Estimated by a model fitted to DFT

Compound; Space group; Case; Functional; Remark; Result
hexagonal La2O3; -; 1NN complex of an extra Be atom between lattice sites with the Co_i defect; ML-HSE06; shallow levels aren't counted; transition level above valence band (+3/+1) 3.78 eV
CuAu-I ordered InGaAs2; P-4m2; Sn in place of one In atom paired with interstitial As, an ordered alloy; surrogate HSE06; shallow levels aren't counted; ε(+2/0) referenced to the valence band edge 0.49 eV
4H-silicon carbide; -; vanadium dopant on a Si site paired with a Ni interstitial defect; surrogate DFT-HSE06; shallow levels aren't counted; transition level above valence band (0/-1) 2.03 eV
zinc-blende ZnSe; -; As_Se substitutional defect and one N atom in place of a host Se atom side by side; surrogate HSE06; shallow levels aren't counted; position of the 0/-2 level above the VBM 0.89 eV
HfZrO4; Pc; W on Hf's site next to a vacancy of Hf, an ordered alloy; ML-HSE06; shallow levels aren't counted; E(-2/-3) − E_VBM 3.89 eV
bixbyite Y2O3; -; Al_Y-As_Y complex; surrogate HSE06; shallow levels aren't counted; position of the -2/-3 level above the VBM 5.33 eV
wurtzite GaN; -; F_i-N_i complex; ML-predicted HSE06; shallow levels aren't counted; location of ε(+2/+1) above the valence band edge 0.94 eV
rhombohedral LaAlO3; R-3c; nearest-neighbour pair of one Ba atom in place of a host Al atom and one Hf atom in place of a host Al atom; ML-estimated HSE06; shallow levels aren't counted; energy of the +2/+1 transition above the valence band top 0.9 eV
diamond cubic Si; Fd-3m; extra, interstitial Li atom beside interstitial Cl; ML-HSE06; shallow levels aren't counted; (+2/+1) level measured from the valence band maximum 0.67 eV
cubic Sc2O3; Ia-3; Ag at a site normally held by Sc in the first coordination shell of substitutional Zn on the Sc site; ML-predicted HSE06; shallow levels aren't counted; energy of the +1/0 transition above the valence band top 0.76 eV
ZrSiO4; I41/amd; complex of F replacing an O atom and a Re_Si substitution; estimated HSE06; shallow levels aren't counted; thermodynamic +1/0 level above the valence band 4.72 eV
MgO; Fm-3m; 1NN complex of substitutional Hf on the Mg site with the Mn_i defect; ML-HSE06; shallow levels aren't counted; transition level above valence band (+2/+1) 4.83 eV
bulk 2H-WS2; -; beryllium at a tungsten site paired with nitrogen in place of one sulfur atom; ML-estimated HSE06; shallow levels aren't counted; transition level above valence band (-1/-2) 0.73 eV
wurtzite BeO; -; B on Be's site next to Fe on Be's site; ML-estimated HSE06; shallow levels aren't counted; position of the -3/-4 level above the VBM 8.81 eV
monoclinic HfO2; -; Mn_Hf-Nb_Hf complex; estimated HSE06; shallow levels aren't counted; thermodynamic charge transition level (0/-1) from the valence band 2.51 eV
zinc-blende InP; -; nearest-neighbor pair of a vacant indium site and nickel at an indium site; estimated HSE06; shallow levels aren't counted; -1/-2 level relative to the VBM 0.82 eV